To the reader: each result here is what a machine-learned model estimates the named functional would give, not a calculation or measurement. Some random noise has been added.

The defect-defect binding energy that surrogate HSE06 assigns to a pair of adjacent defects in ZrSiO4 comprising the H_O substitutional defect and Sn substituting for Si (remark: all defects neutral) is about 1.3 eV.
System: the first-neighbour pair formed by substitutional Fe on the Al site and one F atom in an interstitial position in θ-Al2O3; functional: surrogate HSE06; pairing energy (isolated neutral defects minus neutral pair, positive if bound): about 1.3 eV.
The predicted incremental binding energy (separate cluster and interstitial minus the combined complex, all neutral) for an interstitial Zr atom held at the vacancy-centred S2V cluster in Si, using surrogate HSE06, is 2.8 eV.
System: a single C interstitial at the plane of contact between Cu and Si(110) (remark: an idealized interface); functional: surrogate r2SCAN; best-site segregation energy: -1.0 eV.
The surrogate HSE06 prediction for the pair binding strength (energy by which the neutral pair lies below its separate neutral constituents) of one La atom in place of a host Ge atom next to O at a site normally held by Ge in SiGe is 3.50 eV.
For the pair binding strength (energy by which the neutral pair lies below its separate neutral constituents) for a complex of the Sc interstitial and one Te atom in place of a host O atom at nearest-neighbour separation in GeO2 (P42/mnm), the surrogate HSE06 value is -0.7 eV.
The predicted pair binding energy for an extra Cr atom between lattice sites adjacent to Br substituting for O in quartz-type GeO2 (remark: all defects neutral), using surrogate HSE06, is -0.39 eV.
System: a pair of adjacent defects in diamond comprising the O_C substitutional defect and Au on a host lattice site; functional: surrogate HSE06; pairing energy (isolated neutral defects minus neutral pair, positive if bound): about 5.8 eV.
We consider Mn at an interstitial site at the buried interface of amorphous SiO2-covered Ge(001) (remark: an idealized interface; a learned potential made the glass), for which the surrogate r2SCAN dopant segregation energy (best interface site relative to the semiconductor interior, negative if the interface is preferred) is -0.6 eV.
System: the 1NN complex of the C_i defect with the Cl_O substitutional defect in ZnO; functional: surrogate HSE06; neutral binding energy (referenced to the two isolated neutral defects, positive if pairing is favoured): 0.50 eV.
For the pair binding strength (energy by which the neutral pair lies below its separate neutral constituents) of the 1NN complex of P occupying one O site with Te substituting for O in Y2O3, surrogate HSE06 yields 1.3 eV.
